These calculated values have been blurred a little, so none is exact.

Evaluating the migration barrier along [0 1 0] for As diffusing interstitially in α-quartz germanium(IV) oxide (charge state +3) with approximate HSE06 gives 0.6 eV.
Question: For antimony telluride (0001) grown on cesium peroxide (010), what is the ideal work of separation in approximate r2SCAN+rVV10? Answer: 0.75 J/m2.
Going by approximate r2SCAN (Ansatz, on a learned potential's structure, mesh ang: 45), the ΔE$_{seg}$ per defect for a Σ13(134) grain boundary in W with H in hole 2 should be -0.69 eV.
In this work, the energy at the N site in the sixth atomic layer of GaN relative to the main interface site for S in place of N at the interface of Al0.25Ga0.75N on GaN(0001) (2.85×10¹⁴ per cm²) at the approximate r2SCAN level is -0.01 eV.
The approximate HSE06+SOC number for the segregation energy with respect to a bulk site of As substituting for Si in atomic layer 1 of the interface between amorphous Ti$_{0.50}$Si$_{0.50}$ and Si (site 3, coordinated by 6 Ti and 2 Si, sample 11) is about -1.33 eV.
Going by approximate HSE06, the 3D migration energy barrier E$_{m}$ for migration of the Sb$_{Si}$–V$_{Si}$ pair in 3C-carborundum (charge state +1, unpaired electrons: 2) should be about 6.33 eV.
Turning to an In2Se3-oct/molybdenum ditelluride heterobilayer (remark: unreliable, as it has next to no gap), the approximate r2SCAN+rVV10 with HSE06 band edges conduction-band offset (In$_{2}$Se$_{3}$-oct minus MoTe$_{2}$) amounts to -0.8 eV.
